Machine-learning estimates, not calculations

crystal & method & remark & work of separation [J/m²] \\
\hline
Pm-3m Rb3AuO(110) on I41/amd TiO2(112) & estimated r2SCAN+rVV10 & - & 0.7 \\
niobium(110) bonded to Sr-ended orthorhombic perovskite-type strontium zirconate (101) & estimated r2SCAN+rVV10 & this method failed a lab check: a work of adhesion's change between two substrates & 1.2 \\
strontium(111) bonded to germanium dioxide (0001) (quartz type) & estimated r2SCAN+rVV10 & this method failed a lab check: a work of adhesion's change between two substrates & 1.4 \\
R-3m Sb(0001) on Fm-3m CaTe(100) & estimated r2SCAN+rVV10 & this method failed a lab check: work of separation & 0.3 \\
monoclinic Sr$_2$Ru$_3$O$_{10}$(10$\bar{1}$) on rhombohedral LaCuO$_3$(01$\bar{1}$2) & estimated r2SCAN+rVV10 & - & 1.6 \\
cubic germanium(111) on tetragonal lanthanum oxyfluoride (101) & estimated r2SCAN+rVV10 & - & 1.2 \\
CsCl-type NdZn(100) on orthorhombic Bi$_2$TeO$_5$(100) & estimated r2SCAN+rVV10 & this method failed a lab check: work of separation & 2.8 \\
orthorhombic diniobium carbide (011) on WC-type molybdenum phosphide (10$\bar{1}$1) & estimated r2SCAN+rVV10 & - & 3.4 \\
cubic germanium(100) on tetragonal BaCu$_2$O$_2$(101) & estimated r2SCAN+rVV10 & - & 1 \\
fcc gold(100) on tetragonal dimolybdenum boride (101) & estimated r2SCAN+rVV10 & - & 3.5 \\
tetragonal zirconium dihydride (112) on cubic SiGe(110) & estimated r2SCAN+rVV10 & this method failed a lab check: work of separation & 2.3 \\
B2 TbMg(111) on CsCl-type thorium monotelluride (110) & estimated r2SCAN+rVV10 & - & 1.6 \\
monoclinic zirconium tritelluride (10$\bar{1}$) on cubic gallium arsenide (110) & estimated r2SCAN+rVV10 & this method failed a lab check: work of separation & 0.7 \\
Ba(110) on Al-ended Nb2AlC(0001) (211 MAX structure) & estimated r2SCAN+rVV10 & this method has passed no lab check, and failed one on pairs that react & 1.8 \\
cubic PmPo(100) on α-V$_3$S(110) & estimated r2SCAN+rVV10 & - & 1.8 \\
γ′-Cu$_3$Al(100) on tetragonal nickel fluoride (100) & estimated r2SCAN+rVV10 & this method failed a lab check: work of separation & 0.7 \\